We used a machine-learned model to estimate what the named method would give for every value below; these are not calculations or measurements. Some random noise has been added.

System: the (Hf_Zr–Zn_Zr) defect complex in monoclinic ZrO2 (No. 14); functional: ML-estimated HSE; binding energy (positive if they attract) (between neutral defects): 0.2 eV.
In ML-estimated HSE, the E_b (> 0 is attractive) for neutral pair from neutral constituents associated with Cd on Si's site next to interstitial Ti in 4H-SiC (P63mc) is 3.85 eV.
Density functional theory with ML-estimated HSE puts the E$_b$ (neutral pair from neutral constituents, energy released on pairing) for the H–La complex (H$_{\mathrm{P}}$–La$_{\mathrm{Ga}}$) in 3C-gallium monophosphide at about 2.1 eV.
Note that the ML-estimated HSE pair stabilization energy (energy saved by combining two neutral defects into a neutral complex) for the Y-on-Mo substitution directly beside an added Li atom on top of the layer in ML MoS₂ is 2.0 eV.
ML-estimated HSE predicts the binding energy (positive if they attract) (between neutral defects) for Sb on Ti's site next to interstitial Zn in rutile TiO2 (P42/mnm) to be 0.2 eV.
At the ML-estimated HSE level, the E_bind (positive if bound) for neutral pair from neutral constituents for the Cu_Mo-P_S associate in 2H-MoS2 is 0.8 eV.
The ML-estimated HSE result for the pair binding energy (isolated defects minus complex) for neutral pair from neutral constituents of Nb substituting for Si adjacent to an Au interstitial defect (Nb_Si–Au_i) in hafnon (hafnium silicate) is about 3.3 eV.
Applied to the bismuth–hafnium complex (Bi_O–Hf_i) in alpha-Al2O3 (R-3c, #167), ML-estimated HSE gives the binding energy (positive if they attract) (between neutral defects) as about 6.0 eV.
When S(O)-Au(i) in zircon-type ZrSiO4 is treated with ML-estimated HSE, the complex binding energy (> 0 is attractive) for neutral defects is 0.86 eV.
